Estimated by a model fitted to DFT

According to ML-estimated HSE, the complex formed by a substitutional gold impurity and interstitial oxygen in Ge has a binding energy (positive if they attract) (Au_Ge(0) + O_i(0) → Au_Ge–O_i(0)) of 0.45 eV. At the ML-predicted HSE level, the complex formed by an aluminum-on-gallium substitution and a tin-on-gallium substitution in GaP shows a binding energy (positive if they attract) (between neutral defects) of 0.02 eV. At the estimated HSE level, the complex formed by an yttrium-on-aluminum substitution and a zinc-on-aluminum substitution in AlN shows a binding energy (positive if they attract) (Fermi level at the valence band's top) of 0.11 eV. According to ML-predicted HSE, Se on C's site next to Si on C's site in 4H-SiC [P63mc] has a binding energy (positive if they attract) (Fermi level at mid-gap) of -0.02 eV. According to estimated HSE, the complex formed by a magnesium-on-zirconium substitution and a tellurium-on-oxygen substitution in monoclinic ZrO$_2$ has a binding energy (positive if they attract) (Fermi level at the conduction band's bottom) of 0.94 eV. At the surrogate HSE level, the complex formed by a phosphorus-on-hafnium substitution and a phosphorus-on-zirconium substitution in ZrHfO$_4$ [Pc] (an ordered alloy) shows a binding energy (positive if they attract) (between neutral defects) of 1.84 eV. At the surrogate HSE level, the complex formed by a gallium-on-zinc substitution and interstitial iron in ZnO shows a binding energy (positive if they attract) (Ga_Zn(+1) + Fe_i(+2) → Ga_Zn–Fe_i(+3)) of -1.07 eV. According to estimated HSE, the complex formed by a sulfur-on-phosphorus substitution and a tantalum-on-indium substitution in InP has a binding energy (positive if they attract) (between neutral defects) of 0.32 eV. At the ML-HSE level, the complex formed by a substitutional gallium impurity and interstitial chlorine in Si shows a binding energy (positive if they attract) (between neutral defects) of 1.84 eV. At the ML-predicted HSE level, the complex formed by a carbon-on-nitrogen substitution and interstitial vanadium in GaN shows a binding energy (positive if they attract) (C_N(-1) + vanadium_i(+2) → C_N–vanadium_i(+1)) of 1.59 eV. At the ML-estimated HSE level, Al on Ti's site next to Se on O's site in tetragonal SrTiO3 [I4/mcm] shows a binding energy (positive if they attract) (between neutral defects) of 0.98 eV. According to estimated HSE, the complex formed by an iron-on-silicon substitution and the oxygen vacancy in α-quartz SiO$_2$ has a binding energy (positive if they attract) (Fermi level at the valence band's top) of 0.55 eV. According to surrogate HSE, the complex formed by a calcium-on-cadmium substitution and a gallium-on-cadmium substitution in CdTe has a binding energy (positive if they attract) (Ca_Cd(0) + Ga_Cd(+1) → Ca_Cd–Ga_Cd(+1)) of 0.08 eV. At the ML-estimated HSE level, the complex formed by an oxygen-on-arsenic substitution and a selenium-on-arsenic substitution in GaAs shows a binding energy (positive if they attract) (O_As(+1) + Se_As(+1) → O_As–Se_As(+2)) of -0.15 eV. At the ML-estimated HSE level, the complex formed by a substitutional oxygen impurity and interstitial chlorine in C [Fd$\bar{3}$m] shows a binding energy (positive if they attract) (O_C(0) + Cl_i(+1) → O_C–Cl_i(+1)) of 3.76 eV. According to ML-estimated HSE, the complex formed by a tin-on-silicon substitution and a titanium-on-silicon substitution in β-Si$_3$N$_4$ [P6$_3$/m] has a binding energy (positive if they attract) (Sn_Si(0) + Ti_Si(-1) → Sn_Si–Ti_Si(-1)) of 0.01 eV.